Machine-learning estimates (not simulated directly):

ZnCa2SbAs [Cmc21]; ML-r²SCAN+rVV10 and r²SCAN; hole effective mass including the polaron correction: 0.24 m0
CaCN2 [R-3m]; ML-r2SCAN; electron polaron mass: 1.1 m0
Y5O2In2 [Cmce]; ML-r2SCAN; absorptive part of the interband relative permittivity at 1.25 eV: 23
Zr2AsB [P63/mmc]; ML-r2SCAN; absorptive part of the interband relative permittivity at 1 eV: 17